Predictions of a model fitted to DFT for materials that may not exist

We ran ML-r²SCAN+rVV10 with HSE06 band edges on a tetragonal tungsten trioxide (001)/orthorhombic HfGeTe4(010) stack, fit 2 and found that its barrier height for holes going from the film to the substrate is -2.44 eV.